Estimates for ideal, clean interfaces

Formula  Functional  Remark  Work of separation [J/m²]
Pd(001) on TaB(101) (CrB structure)  ML-predicted r2SCAN+rVV10  this method has passed no lab check, and failed one on pairs that react  4.22
P4/mmm NbRu(101) on Cmcm CaTi2O4(021)  ML-predicted r2SCAN+rVV10  -  3.52
Hf3Ge(110) (P42/n)/LaMg3(110) (Fm-3m) interface  ML-predicted r2SCAN+rVV10  -  2.62
SrAgP(0001) (P63/mmc)/Bi2Te3(0001) (R-3m) interface  ML-predicted r2SCAN+rVV10  -  0.83
Sr3SnO(100) (Pm-3m)/BiGaO3(100) (Pcca) interface  ML-predicted r2SCAN+rVV10  this method failed a lab check: work of separation  2.09
I4/mmm TiAl3(101) on I4/mcm Hf2Si(211)  ML-predicted r2SCAN+rVV10  -  3.37
CuAu(101) bonded to HfC(001) (rock salt structure)  ML-predicted r2SCAN+rVV10  this method has passed no lab check, and failed one on pairs that react  2.13
LaBO3(101) (Pnma)/Ta3N5(001) (Cmcm) interface  ML-predicted r2SCAN+rVV10  -  1.38
Ti5Si4(101) (P41212)/NdPdBi(100) (F-43m) interface  ML-predicted r2SCAN+rVV10  this method failed a lab check: work of separation  2.28
Cmcm LaRh(010) on F-43m CdTe(110)  ML-predicted r2SCAN+rVV10  this method failed a lab check: work of separation  1.22
Os(0001) on In2O3(0001) (corundum structure)  ML-predicted r2SCAN+rVV10  this method failed a lab check: a work of adhesion's change between two substrates  1.26
BaTiO3(110) (P4mm)/Sr2Sn(100) (Pnma) interface  ML-predicted r2SCAN+rVV10  -  1.05